* ferroelectric orthorhombic HfO2(100)/HfO2(010) [Pbca]: ML-r2SCAN+rVV10 (remark: this method failed a lab check) work of separation 3.92 J/m²
* Th3As5S (P21/c): ML-r²SCAN predicted band gap 0.00 eV